Q: What does ML-PBEsol give for ordered Mg$_2$Sn$_{0.75}$Si$_{0.25}$ (Pm$\bar{3}$m)?
A: The bulk modulus is 47 GPa.

Task: estimate the ML-r2SCAN result for a film of crystalline MoAlN$_2$ on ZrO$_2$ (remark: a learned potential made the glass).
Answer: unrelaxed work of separation 2.8 J/m²